ScY2SiSe2 (#31) by ML-r²SCAN+rVV10 → bulk elastic modulus 83 GPa
Ca2Al2Cd intermetallic (#156) by ML-r²SCAN+rVV10 → estimated band gap 0.00 eV
Al3Si/a-HfO2 interface, with 2 interfacial O atoms per nm² by ML-r²SCAN (remark: a learned potential made the glass) → rigid work of separation 2.83 J m-2
BP (boron phosphide) (#216), (110) surface plane, from the bulk band edges by ML-HSE → valence band maximum below the vacuum level 5.92 eV
KZnF3 (potassium zinc fluoride) (#194) by ML-r²SCAN → bulk elastic modulus 71 GPa
Ba6GaNi4Ag (P-31m) by ML-r²SCAN → electrical resistivity at 300 K 90 uOhm cm
GaAs(110)/Sc3Si5 interface by ML-r²SCAN → interfacial energy γ 0.17 J m-2
CaNb6Ga (Pm-3) by ML-r²SCAN → bulk elastic modulus 130 GPa
PbTa2O6 (lead metatantalate) (#6), at 300 K by ML-r²SCAN → isotope-pure lattice thermal conductivity (LTC) 2.53 W m⁻¹ K⁻¹
glassy Te0.63Ta0.31Ti0.06O2.16 by ML-r²SCAN (remark: a learned potential made the glass) → εs 22.6
CsTaO3 (R-3c) by ML-r²SCAN → hole mass 3.3 m_0
MgCd2Bi2Te2Se4 (P-1) by ML-HSE → estimated band gap 1.34 eV
ZrCr2 on AlN(10-10) by ML-r²SCAN with HSE06 band edges (remark: this method failed a lab check) → Schottky barrier Φn 2.54 eV
calcium manganese oxide (Ca2MnO3) (#139) by ML-r²SCAN+U → bulk elastic modulus 128 GPa
TlPaScCs2F11 (112) (#119) by ML-r²SCAN → valence band maximum below the vacuum level 7.42 eV
Ba4Sr2P3Cl2F (P-1), (131) surface, from the bulk band edges by ML-r²SCAN → valence band maximum below the vacuum level 3.09 eV
barium magnesium oxide (BaMg5O6) (#12), (131) surface plane, from the bulk band edges by ML-HSE → valence band maximum below the vacuum level 4.89 eV
ZrSe2(0001) (P-3m1)/MgSb2O6(001) (P4_2/mnm) heterostructure, fit 3 by ML-r²SCAN+rVV10 with HSE06 band edges → band offset VBM(ZrSe2) − VBM(MgSb2O6) 1.41 eV
glassy silicon boron oxynitride (B/(Si+B) = 0.23, N/(N+O) = 0.48) by ML-r²SCAN (remark: a learned potential made the glass) → εs 5.51
Sc8AgRh10Au intermetallic (#123) by ML-r²SCAN → shear modulus μ 61 GPa
La4BaSi5O17 (#11) by ML-r²SCAN → ε(0) 13.4
Mg(10-10) contact to 1L-HfSe2 by ML-r²SCAN+rVV10 → unrelaxed W_sep 0.64 J m-2
silver magnesium gallium selenide (AgMgGaSe3) (#8) by ML-r²SCAN and r²SCAN+rVV10 → ε(0) 8.9
calcium yttrium nickel selenide (CaYNiSe3) (#12), (401) surface plane by ML-r²SCAN → work function 4.30 eV